ML-r2SCAN+U+rVV10 and HSE06 gives Rb$_3$CrBr$_6$ (space group Cm, no. 8) a static permittivity of 5.27. ML-r2SCAN gives Sr$_2$AmTaO$_6$ (space group P2$_1$/c, no. 14) a static permittivity of 26.7. ML-r2SCAN gives Ca$_8$Lu$_8$Cu$_7$AgSe$_{24}$ (space group Cc, no. 9) a static permittivity of 16.0. ML-r2SCAN predicts that RaSc$_3$InGa$_4$TiO$_{15}$ (space group C2/m, no. 12) has a static permittivity of 20.1. ML-r2SCAN+rVV10 gives La2Gd4Dy2CrO15 (space group P-1) a static permittivity of 22.7. ML-r2SCAN gives BaNb2O6 (space group Pbam) a static permittivity of 71. ML-r2SCAN and HSE06 gives Y$_8$In$_2$NiSe$_4$S$_{12}$ (space group I$\bar{4}$2m, no. 121) a static permittivity of 20.2. ML-r2SCAN and r2SCAN+rVV10 gives K(Ti$_4$H$_4$N$_2$)(NO$_2$) (space group C2/c, no. 15) a static permittivity of 25.8. ML-r2SCAN gives AcGaN$_2$ (space group P2$_1$/c, no. 14) a static permittivity of 29.5. ML-r2SCAN gives B$_6$N$_6$H$_{10}$ (space group C2/c, no. 15) a static permittivity of 3.79. ML-r2SCAN+U, with HSE06's ε∞ predicts that CaB$_4$O$_7$ (space group Cmcm, no. 63) has a static permittivity of 9.4. ML-r2SCAN+rVV10 predicts that RhPSe (space group Pmn21) has a static permittivity of 21.2. ML-r2SCAN and r2SCAN+rVV10 gives Ca$_2$ZnSbP (space group Cmc2$_1$, no. 36) a static permittivity of 16.6. ML-r2SCAN and r2SCAN+rVV10 predicts that AlGaTe$_3$ (space group Cc, no. 9) has a static permittivity of 11.5. ML-r2SCAN and HSE06 predicts that Cr$_3$IrO$_6$ (space group P2$_1$/c, no. 14) has a static permittivity of 12.9. ML-r2SCAN+U and PBEsol+U gives Sr$_2$ZrVCo$_6$O$_{16}$ (space group I2$_1$2$_1$2$_1$, no. 24) a static permittivity of 19.1. ML-r2SCAN+U and HSE06 gives ZnTi$_4$O$_8$ (space group P$\bar{1}$, no. 2) a static permittivity of 28.9. ML-r2SCAN and r2SCAN+rVV10 gives ZrTeSe$_2$ (space group Pnma, no. 62) a static permittivity of 17.8. ML-r2SCAN predicts that Ba8Ti3Ta4O24 (space group P321) has a static permittivity of 44.0. ML-HSE06 gives CaGa$_2$B$_2$O$_7$ (space group Cmcm, no. 63) a static permittivity of 8.9. ML-r2SCAN and r2SCAN+rVV10 gives NaSrP (space group P-62m) a static permittivity of 14.6. ML-r2SCAN+rVV10 gives Na4GeSe4 (space group P41) a static permittivity of 8.5. ML-r2SCAN gives Na$_3$Li$_3$Zn$_2$H$_{14}$ (space group P321, no. 150) a static permittivity of 10.1. ML-r2SCAN+U and HSE06 predicts that LiMnF$_3$ (space group R$\bar{3}$, no. 148) has a static permittivity of 8.0.